Surrogate-model predictions

[ML-estimated HSE06] zinc-blende GaP, mobile interstitial Ru [+4]: activation energy for migration = 1.88 eV